Machine-learning estimates, not calculations

1. Cu(110) (Fm$\bar{3}$m) covered by PdCoO$_{2}$(01$\bar{1}$2) (R$\bar{3}$m): surrogate r2SCAN+rVV10 work of separation 2.1 J/m²